Properties predicted by machine learning for possibly hypothetical materials:

We ran ML-r²SCAN+rVV10 with HSE06 band edges on Ag(111) deposited on CuAlO2(01−12) and found that its electron barrier height is 1.5 eV. When ZrP2Se7 (Fddd) is calculated with ML-HSE06 hybrid DFT, the ion-clamped dielectric constant is 6.4. When amorphous zirconium aluminum oxynitride (Al/(Zr+Al) = 0.47, N/(N+O) = 0.55) is calculated with ML-r²SCAN+rVV10 (remark: a learned potential made the glass), the Young's modulus (Y) is 160 GPa. When Pb(111) on TlBiTe2(10-14) is calculated with ML-r²SCAN+rVV10 with HSE06 band edges (remark: this method failed a lab check), the electron barrier height is -0.4 eV. When amorphous Al74La21Co5 oxide is calculated with ML-r²SCAN with HSE06's shift (remark: a learned potential made the glass; this method failed a lab check), the estimated optical band gap (Tauc) is 5.1 eV. When Ti2MnCa (Pmma, #51) is calculated with ML-r2SCAN meta-GGA, the estimated band-gap energy is 0.0 eV. When Sr10Ca5Mg3Si6 (Cmcm, #63) is calculated with ML-r2SCAN meta-GGA (remark: without LO-TO splitting), the top zone-centre optical mode is 293 cm^-1. We ran ML-HSE06+SOC on the interface of AlN with In0.1875Al0.5Ga0.3125N (substrate: Al0.3125Ga0.6875N(0001)) (remark: this method failed a lab check) and found that its Ec(In0.1875Al0.5Ga0.3125N) - Ec(AlN) is -1.4 eV. We ran ML-r²SCAN with HSE06 band edges on Ag on K's site in K2TiO3 (Cmcm) (in the growth that favours it most) (remark: further charges may be stable) and found that its E_form (EF at midgap) is 0.6 eV. When SrCo2C2 (I4/mmm, #139) is calculated with ML-r2SCAN meta-GGA, the shear modulus μ is 80 GPa. When Mn3FeCo4P2 (I4/mmm, #139) is calculated with ML-r2SCAN meta-GGA, the shear modulus μ is 105 GPa. When the Ni5Ta11O32(010) surface (Cmmm, #65) is calculated with ML-r2SCAN meta-GGA, the workfunction is 4.9 eV. When AuGeMg (Pmn21, #31) is calculated with ML-r2SCAN meta-GGA, the shear modulus μ is 30 GPa. When Ca2N/Ga2AsP(110) is calculated with ML-r2SCAN meta-GGA, the γ_int is -0.3 J/m^2. When the Ba2N(0001) surface (P-3m1, #164) is calculated with ML-r²SCAN+D4, the workfunction is 3.0 eV. We ran ML-r²SCAN with HSE06's shift on amorphous silicon zirconium hafnium oxynitride (Zr/(Si+Zr+Hf) = 0.29, Hf/(Si+Zr+Hf) = 0.24, N/(N+O) = 0.81) (remark: a learned potential made the glass; this method failed a lab check) and found that its estimated optical band gap (Tauc) is 3.2 eV. We ran ML-r2SCAN meta-GGA on the (001) surface of BePdI4 (Ibam) and found that its ionization energy is 6.1 eV. When CaLa2Pr2NiPd2 (I4/mmm) is calculated with ML-DFT (PBEsol), the incompressibility is 50 GPa. When BaSrMgHf2Te7 (P21) (at 300 K) is calculated with ML-r2SCAN meta-GGA, the κ_lat without phonon-isotope scattering is 0.6 W/(m·K). When PtSb2Se2S2 (C2/m, #12) is calculated with ML-r2SCAN meta-GGA (remark: without LO-TO splitting), the top zone-centre optical mode is 318 cm^-1. We ran ML-r2SCAN meta-GGA on amorphous Si88Zr12 oxynitride with 55% N (remark: a learned potential made the glass) and found that its static k value is 8. When β-Co(111) on Mg4Ta2O9(0001) is calculated with ML-r²SCAN+rVV10 with HSE06 band edges (remark: this method failed a lab check), the electron barrier height is 3.2 eV. We ran ML-r²SCAN+rVV10 on C14H8N2S2 (P21/c, #14) and found that its formation energy from the elements is 0.1 eV per atom. When Pd3W on amorphous SiO2 is calculated with ML-r2SCAN meta-GGA (remark: a learned potential made the glass), the unrelaxed W_sep is 0.3 J/m^2.